# Estimates from a network trained on simulations for real and hypothetical materials (not simulated directly)

When Fe8C3N4 (R-3m) is calculated with ML-r2SCAN meta-GGA, the mean linear CTE at 300 K is 8 ×10⁻⁶ K⁻¹.
When V2Re2Al3 (I4/mmm) is calculated with ML-r²SCAN, quasi-harmonic to first order, the r²SCAN orientation-averaged coefficient of linear thermal expansion at 300 K is 7 ×10⁻⁶ K⁻¹.
When Ca1 Fe2 O4 (I222, orthorhombic) is calculated with ML-r²SCAN, quasi-harmonic to first order, the r²SCAN orientation-averaged coefficient of linear thermal expansion at 300 K is 9 ×10⁻⁶ K⁻¹.
We ran ML-r2SCAN meta-GGA on Si9 Tl1 (R-3m, rhombohedral) and found that its mean linear CTE at 300 K is 6 ×10⁻⁶ K⁻¹.
When Nb4 Rh1 Ta5 (P4/mmm, tetragonal) is calculated with ML-r²SCAN, quasi-harmonic to first order, the r²SCAN orientation-averaged coefficient of linear thermal expansion at 300 K is 7 ×10⁻⁶ K⁻¹.
We ran ML-r²SCAN, quasi-harmonic to first order on C1 Mn1 V2 (P6$_{3}$/mmc, hexagonal) and found that its r²SCAN orientation-averaged coefficient of linear thermal expansion at 300 K is 8 ×10⁻⁶ K⁻¹.
We ran ML-r²SCAN, quasi-harmonic to first order on Pd6 Pt3 Sb8 Sc3 (P-1, triclinic) and found that its r²SCAN orientation-averaged coefficient of linear thermal expansion at 300 K is 12 ×10⁻⁶ K⁻¹.
When Eu1 O3 Si1 (P-1, triclinic) is calculated with ML-r2SCAN meta-GGA, the mean linear CTE at 300 K is 11 ×10⁻⁶ K⁻¹.